ML-DFT-r2SCAN gives Zr5Ge3 on F-terminated diamond(001) an interface energy of -2.26 J/m^2.
ML-DFT-HSE06 predicts that the (1 1 -1) facet of K3InAs2S8 (C2/c) (from the bulk band edges) has an ionization potential (IP) of 5.69 eV.
ML-DFT-r2SCAN predicts that the (1 1 4) facet of Zn-Ni-Ga compound Zn3Ni4Ga (I4/mmm) has a workfunction of 4.83 eV.
ML-r²SCAN with HSE06 band edges predicts that TiPt3 on Si(111), with segregated Zr (remark: this method failed a lab check) has an electron Schottky barrier of 0.58 eV.
ML-r²SCAN+rVV10 gives Mg5Zn3Cd2Se10 (magnesium zinc cadmium selenide) (Pmn21) a modulus of rigidity of 19.0 GPa.
ML-DFT-r2SCAN gives the Ti-Mn-Ga compound Ti4MnGa3 (P-6m2) an estimated VBM–CBM gap of 0.00 eV.
ML-r²SCAN+rVV10 gives amorphous Si0.84B0.16O0.77N0.77 (remark: a learned potential made the glass) a mass per unit volume of 2.59 g/cm³.
ML-HSE06 + spin-orbit coupling predicts that the In0.1875Al0.4375Ga0.375As/SiGe (43.75% Ge) heterojunction on a (001) MgS0.25Se0.75 substrate (remark: this method failed a lab check) has a conduction band step from In0.1875Al0.4375Ga0.375As to Si0.5625Ge0.4375 of -0.45 eV.
ML-r²SCAN with HSE06's shift gives amorphous Ge37Te34Se16Sn13 (remark: a learned potential made the glass; this method failed a lab check) an estimated Tauc gap of 0.44 eV.
ML-r²SCAN+rVV10 with HSE06 band edges gives V_Sn in Ag2SnSe2S (Cmc21) (remark: further charges may be stable) a (0/-1) charge transition level above the VBM of 0.48 eV.
ML-DFT-HSE06 predicts that LiZn2InS4 (lithium zinc indium sulfide) (Pmn21) has an estimated VBM–CBM gap of 3.23 eV.
ML-r²SCAN+rVV10 gives CuInAsO3I (P-1) a modulus of rigidity of 14.8 GPa.
ML-r²SCAN+rVV10 predicts that Sr4Bi2O (P21/m) has an enthalpy of formation of -1.63 eV atom⁻¹.
ML-r²SCAN+U gives Bi2VO4 (bismuth vanadium oxide) (Pbca) a modulus of rigidity of 29.3 GPa.
ML-DFT-PBEsol gives LaInCu10Mo2O9 (P-3) a B_0 of 117 GPa.
ML-r²SCAN with hybrid band edges predicts that a gallium arsenide channel with an a-Nd0.6Y0.4O1.5 dielectric (remark: a learned potential made the glass; this method failed a lab check; 4f levels left out) has a CBO (Nd0.6Y0.4O1.5 relative to GaAs) of 1.75 eV.
ML-DFT-r2SCAN predicts that an isolated Fe impurity in bcc niobium has an E_sol relative to the pure solute element of 0.38 eV.
ML-DFT-r2SCAN gives KSrPtReO6 (P21/m) an estimated VBM–CBM gap of 0.91 eV.
ML-r²SCANh predicts that Ba4Sb2O9 (P-6) has a high-frequency dielectric constant ε_∞ of 3.43.
ML-DFT-r2SCAN predicts that an isolated La impurity in fcc germanium has an E_sol relative to the pure solute element of 0.32 eV.
ML-r²SCAN+U, with HSE06's ε∞ gives BiCrGeO5 (P212121) a static relative permittivity of 18.0.
ML-DFT-r2SCAN predicts that glassy silicon tantalum oxynitride (Ta/(Si+Ta) = 0.14, N/(N+O) = 0.06) (remark: a learned potential made the glass) has an estimated E_g (with band tails) of 3.25 eV.
ML-r²SCAN+rVV10 gives C21Ca18O7 (P1) a CBM effective mass of 1.87 m₀.
ML-r²SCAN+rVV10 gives In(101) on LiF(110) (rock salt structure) (remark: this method failed a lab check) an ideal work of separation of 0.35 J/m^2.
ML-r²SCAN+rVV10 gives YBe3As3 (yttrium beryllium arsenide) (R-3) (300 K) a phonon thermal conductivity of the isotopically pure crystal of 11.2 W m⁻¹ K⁻¹.
ML-DFT-r2SCAN gives SnGe5Si4 (P1) an average LTC at 300 K excluding isotope scattering, from r2SCAN Boltzmann transport calculations of 33 W m⁻¹ K⁻¹.
ML-DFT-r2SCAN gives the (0 1 0) facet of Re2Bi4Te11Ru2O7 (P-1) (from the bulk band edges) an ionization potential (IP) of 4.75 eV.
ML-r²SCAN+rVV10 predicts that PbCdTeO6 (P312) has a valence-band hole effective mass of 3.7 m₀.
ML-DFT-HSE06 gives Li_Cd in CdGeP2 (cadmium germanium phosphide) (I-42d) (remark: further charges may be stable) a (0/-1) charge transition level above the VBM of 0.00 eV.
an ML model of a dielectric-dependent hybrid + spin-orbit coupling gives β-Ga2O3/β-Al1.25In0.5Ga0.25O3 on β-Ga2O3(−201) (remark: this method failed a lab check) a conduction band step from β-Ga2O3 to β-Al1.25In0.5Ga0.25O3 of 0.64 eV.
ML-r²SCAN+rVV10 predicts that amorphous SiO2-B2O3-Al2O3 (molar ratio 84.4:9.2:6.4) (remark: a learned potential made the glass) has an energy of formation from the elements of -2.92 eV atom⁻¹.
ML-DFT-r2SCAN predicts that the (1 0 0) facet of GeSi2O6 (C2) has a surface energy σ of 1.40 J/m^2.